At the ML-r2SCAN level, tetragonal Ba5RuZn4 (No. 123) shows a free-carrier plasma frequency of 3.4 eV.